Rough figures, taken from calculations and perturbed at random

According to approximate HSE06, Ga at a Si site next to a vacant Si site in silicon has a binding energy with pair and constituents neutral of 0.84 eV.

According to approximate HSE06, a complex of a single Ga vacancy and the Be_Ga substitutional defect at nearest-neighbour separation in CuAu-I ordered InGaAs2 (space group P-4m2) (an ordered alloy) (remark: Be_Ga–v_Ga(0) can rearrange into a lower defect; the host may rearrange around Be_Ga–v_Ga(0); Be_Ga–v_Ga can rearrange into a lower defect; v_Ga can rearrange into a lower defect) has a binding energy, neutral complex from neutral partners of 0.11 eV.